Estimated by a model fitted to DFT

We ran ML-HSE06 on Mg substituting for Si immediately neighbouring P substituting for N in β-Si3N4 and found that its binding energy of the complex formed via Mg_Si(-2) + P_N(0) → Mg_Si–P_N(-2) is -0.2 eV.
When substitutional Si on the Zr site and W at a site normally held by Zr side by side in monoclinic ZrO2 is calculated with ML-estimated HSE06 (remark: shallow levels aren't counted), the transition level above valence band (+2/+1) is 3.24 eV.
When Ta substituting for Hf directly beside a single P atom replacing Si in hafnon (HfSiO4) is calculated with estimated HSE06 (remark: shallow levels aren't counted), the ε(-2/-4) referenced to the valence band edge is 6.67 eV.
When a complex of As substituting for N and Zr substituting for Al at nearest-neighbour separation in wurtzite AlN (P63mc) is calculated with ML-HSE06 (remark: shallow levels aren't counted), the transition level below conduction band (+2/+1) is 4.86 eV.
When Br on O's site next to Si on Al's site in alpha-Al2O3 (R-3c) is calculated with ML-estimated HSE06, the complex binding energy with E_F at mid-gap is -0.37 eV.
We ran surrogate HSE06 on a single Hf vacancy and one Ag atom in place of a host Hf atom side by side in monoclinic HfO2 and found that its defect-pair binding energy for Ag_Hf(-3) + v_Hf(-1) → Ag_Hf–v_Hf(-4) is 0.52 eV.
When Sn in interstitial configuration [0] in YF3 (Pnma) (orthorhombic) is calculated with ML-predicted r2SCAN, the migration energy is 0.7 eV.
We ran ML-predicted HSE06 on the 1NN complex of the S_O substitutional defect with interstitial Cl in rutile TiO2 and found that its energy gain upon S_O(0) + Cl_i(+1) → S_O–Cl_i(+1) is 0.32 eV.